Surrogate-model predictions

Formula & Theory & Remark & Work of separation [J/m²] \\
\hline
CeO$_2$(111)/Rh(001) interface & ML-predicted r2SCAN+rVV10 & this method failed a lab check: a work of adhesion's change between two substrates & 1.91 \\
I4/mmm Ca$_4$As$_2$O(101) on an I4/mmm Ba$_2$ZnN$_2$(101) substrate & ML-predicted r2SCAN+rVV10 & - & 0.98 \\
C2/m Sr$_2$Ru$_3$O$_{10}$(10$\bar{1}$) on a P$\bar{6}$m2 TaN(10$\bar{1}$0) substrate & ML-predicted r2SCAN+rVV10 & - & 2.54 \\
P6$_3$/mmc Cr$_2$AlC(0001) on a Fm$\bar{3}$m LaS(100) substrate & ML-predicted r2SCAN+rVV10 & - & 2.14 \\
P6$_3$/mcm Nb$_5$N$_6$(0001) on a Pm$\bar{3}$m PrCd(111) substrate & ML-predicted r2SCAN+rVV10 & - & 3.24 \\
Fm-3m Ca(111) on P6/mmm BaAg5(0001) & ML-predicted r2SCAN+rVV10 & - & 1.73 \\
P6$_3$/mmc Cr$_2$AlC(10$\bar{1}$0) on an Im$\bar{3}$m Li(110) substrate & ML-predicted r2SCAN+rVV10 & - & 1.98 \\
F$\bar{4}$3m TmNiSb(110) on a F$\bar{4}$3m YNiBi(100) substrate & ML-predicted r2SCAN+rVV10 & - & 2.09 \\
P4$_2$/mnm Bi$_2$MgO$_6$(110) on a Pm$\bar{3}$m Ca$_3$BiN(110) substrate & ML-predicted r2SCAN+rVV10 & - & 3.1 \\
Fm-3m TaC(100) on Fm-3m AgBr(100) & ML-predicted r2SCAN+rVV10 & this method failed a lab check: work of separation & 0.84 \\
Fm$\bar{3}$m VH$_2$(111) on a Fm$\bar{3}$m YH$_2$(111) substrate & ML-predicted r2SCAN+rVV10 & - & 1.79 \\
P-6m2 LiPd(10-11) on R-3m B13C2(0001) & ML-predicted r2SCAN+rVV10 & - & 3.53 \\
LaAlO$_3$(11$\bar{2}$0)/Ag(001) interface & ML-predicted r2SCAN+rVV10 & this method failed a lab check: a work of adhesion's change between two substrates & 0.81 \\
Fm$\bar{3}$m Al(111) on a R$\bar{3}$m Bi$_2$Te$_2$S(0001) substrate & ML-predicted r2SCAN+rVV10 & this method failed a lab check: work of separation & 0.44 \\
Pnma Pd$_3$B(110) on a Ccce AuSn$_4$(010) substrate & ML-predicted r2SCAN+rVV10 & - & 2.11 \\
P4/nmm PbBrF(001) on a P2$_1$/c HfO$_2$(10$\bar{1}$) substrate & ML-predicted r2SCAN+rVV10 & - & 0.52 \\
P21/c Co2Al9(001) on Pa-3 RuSe2(100) & ML-predicted r2SCAN+rVV10 & this method failed a lab check: work of separation & 1.92 \\
I4/mcm Mo5Si3(100) on Fd-3m MgCu2(100) & ML-predicted r2SCAN+rVV10 & - & 3.42 \\
P6$_3$/mcm Ti$_5$Si$_3$(10$\bar{1}$0) on a Fm$\bar{3}$m HoS(100) substrate & ML-predicted r2SCAN+rVV10 & - & 2.3 \\
P4/nmm AgLaOS(001) on a Pm$\bar{3}$m Na$_3$OCl(100) substrate & ML-predicted r2SCAN+rVV10 & - & 1.17 \\
P6$_3$/mmc Tm(10$\bar{1}$1) on a P6$_3$/mmc Ru(10$\bar{1}$0) substrate & ML-predicted r2SCAN+rVV10 & - & 4.45 \\
P4/mmm TaRu(101) on a F$\bar{4}$3m SiGe(110) substrate & ML-predicted r2SCAN+rVV10 & this method failed a lab check: work of separation & 3.71 \\
I-42d AgAlSe2(110) on R-3 CaSnO3(10-14) & ML-predicted r2SCAN+rVV10 & - & 1.19 \\
P4/nmm LiOH(001) on a P6$_3$mc CdS(11$\bar{2}$0) substrate & ML-predicted r2SCAN+rVV10 & - & 0.25 \\